1. amorphous Hf0.6Ga0.4O1.8 on GaN: ML-r²SCAN with hybrid band edges (remark: a learned potential made the glass; this method failed a lab check) ΔE_c (Hf0.6Ga0.4O1.8 relative to GaN) 1.53 eV
2. amorphous Hf0.7Ga0.3O1.85 on Si: ML-r²SCAN with hybrid band edges (remark: a learned potential made the glass; this method failed a lab check) ΔE_c (Hf0.7Ga0.3O1.85 relative to Si) 1.18 eV
3. amorphous Nb2S5/Ge interface: ML-r²SCAN with hybrid band edges (remark: a learned potential made the glass; this method failed a lab check) ΔE_c (Nb2S5 relative to Ge) 1.20 eV
4. amorphous Ta0.7La0.3S1.34N0.57 on monolayer MoSe2: ML-r²SCAN with hybrid band edges (remark: a learned potential made the glass; this method failed a lab check) ΔE_c (Ta0.7La0.3S1.34N0.57 relative to MoSe2) 0.86 eV
5. amorphous Sc0.6Si0.4O1.7/WSe2 monolayer interface: ML-r²SCAN with hybrid band edges (remark: a learned potential made the glass; this method failed a lab check) ΔE_c (Sc0.6Si0.4O1.7 relative to WSe2) 1.85 eV
6. amorphous B0.6Ga0.4O1.5/AlGaAs2 interface: ML-r²SCAN with hybrid band edges (remark: a learned potential made the glass; this method failed a lab check) ΔE_c (B0.6Ga0.4O1.5 relative to AlGaAs2) 0.99 eV
7. amorphous Ta0.9Lu0.1O2.4 on Ge: ML-r²SCAN with hybrid band edges, after melting in r²SCAN (remark: this method failed a lab check) ΔE_c (Ta0.9Lu0.1O2.4 relative to Ge) 1.72 eV
8. amorphous Er0.8Be0.2O0.85N0.37/GaN interface: ML-r²SCAN with hybrid band edges (remark: a learned potential made the glass; this method failed a lab check; 4f levels left out) ΔE_c (Er0.8Be0.2O0.85N0.37 relative to GaN) 1.02 eV
9. amorphous Sr0.8Sc0.2O1.1/4H-SiC interface: ML-r²SCAN with hybrid band edges (remark: a learned potential made the glass; this method failed a lab check) ΔE_c (Sr0.8Sc0.2O1.1 relative to 4H-SiC) -0.37 eV
10. amorphous LaScO3 on monolayer MoS2: ML-r²SCAN with hybrid band edges (remark: a learned potential made the glass; this method failed a lab check) ΔE_c (LaScO3 relative to MoS2) 3.59 eV
11. amorphous B0.7Si0.3O1.65 on InGaAs2: ML-r²SCAN with hybrid band edges (remark: a learned potential made the glass; this method failed a lab check) ΔE_c (B0.7Si0.3O1.65 relative to InGaAs2) 5.04 eV
12. amorphous Ge0.7Hf0.3O1.71N0.19 on GaAs: ML-r²SCAN with hybrid band edges (remark: a learned potential made the glass; this method failed a lab check) ΔE_c (Ge0.7Hf0.3O1.71N0.19 relative to GaAs) 1.13 eV
13. amorphous ErPrO3/GaN interface: ML-r²SCAN with hybrid band edges (remark: a learned potential made the glass; this method failed a lab check; 4f levels left out) ΔE_c (ErPrO3 relative to GaN) 1.42 eV
14. amorphous Si0.5Ta0.5O1.93N0.21 on GaN: ML-r²SCAN with hybrid band edges (remark: a learned potential made the glass; this method failed a lab check) ΔE_c (Si0.5Ta0.5O1.93N0.21 relative to GaN) 1.71 eV
15. amorphous Sc0.6La0.4O1.5/SiGe interface: ML-r²SCAN with hybrid band edges (remark: a learned potential made the glass; this method failed a lab check) ΔE_c (Sc0.6La0.4O1.5 relative to SiGe) 2.20 eV
16. amorphous Hf2Tb2O7/GaN interface: ML-r²SCAN with hybrid band edges (remark: a learned potential made the glass; this method failed a lab check; 4f levels left out) ΔE_c (Hf2Tb2O7 relative to GaN) 1.68 eV
17. amorphous Y2O3/Ge interface: ML-r²SCAN with hybrid band edges (remark: a learned potential made the glass; this method failed a lab check) ΔE_c (Y2O3 relative to Ge) 2.40 eV
18. amorphous Al0.5Ti0.5O1.5N0.17/4H-SiC interface: ML-r²SCAN with hybrid band edges (remark: a learned potential made the glass; this method failed a lab check) ΔE_c (Al0.5Ti0.5O1.5N0.17 relative to 4H-SiC) -0.22 eV
19. amorphous Si0.9Al0.1O0.43N1.01 on InP: ML-r²SCAN with hybrid band edges (remark: a learned potential made the glass; this method failed a lab check) ΔE_c (Si0.9Al0.1O0.43N1.01 relative to InP) 3.13 eV
20. amorphous As2O5/SiGe interface: ML-r²SCAN with hybrid band edges (remark: a learned potential made the glass; this method failed a lab check) ΔE_c (As2O5 relative to SiGe) 1.00 eV
21. amorphous Ca0.7Be0.3O/WS2 monolayer interface: ML-r²SCAN with hybrid band edges (remark: a learned potential made the glass; this method failed a lab check) ΔE_c (Ca0.7Be0.3O1 relative to WS2) 3.21 eV
22. amorphous Nb0.6Al0.4O2.1 on InAs: ML-r²SCAN with hybrid band edges (remark: a learned potential made the glass; this method failed a lab check) ΔE_c (Nb0.6Al0.4O2.1 relative to InAs) 2.45 eV
23. amorphous Dy2Zr2O7/InGaP2 interface: ML-r²SCAN with hybrid band edges (remark: a learned potential made the glass; this method failed a lab check; 4f levels left out) ΔE_c (Dy2Zr2O7 relative to InGaP2) 1.70 eV
24. amorphous Nb0.7Al0.3O2.2/Si interface: ML-r²SCAN with hybrid band edges (remark: a learned potential made the glass; this method failed a lab check) ΔE_c (Nb0.7Al0.3O2.2 relative to Si) 0.33 eV